Sr2ScV6WO21 (C2221, orthorhombic) by ML-r²SCAN+U => AU 0.7
Hf3In3Co2Rh9 (Fm-3m, cubic) by ML-r²SCAN => AU 0.3